# Output of a DFT surrogate for materials that may not exist (not first-principles results)

CsNiSbTe3 (Cmc21), (310) surface by ML-r2SCAN+rVV10 -> ionization potential 4.0 eV
ScSnTaO6(110) surface (P4_2nm) by ML-r2SCAN -> ionization potential 7.6 eV